Estimated by a model fitted to DFT

According to ML-predicted HSE06, F on O's site next to K on Ga's site in InGaZnO4 (space group P2/m) (an ordered alloy) has a binding energy ((F_O–K_Ga)^+ from F_O^+ + K_Ga^0, energy cost of separating the pair) of 0.95 eV.
According to ML-HSE06, the (C_O + W_Hf) complex in monoclinic hafnium(IV) oxide (space group P2_1/c) has a binding energy ((C_O–W_Hf)^4+ from C_O^3+ + W_Hf^+, energy cost of separating the pair) of 0.51 eV.
At the surrogate HSE06 level, the (Si_O + O_i) complex in bixbyite diindium trioxide (space group Ia-3) shows a binding energy (Fermi energy at mid-gap, energy cost of separating the pair) of 3.32 eV.
At the surrogate HSE06 level, the (Ti_B + V_N) complex in hexagonal boron nitride shows a binding energy (neutral defects, energy cost of separating the pair) of 4.08 eV.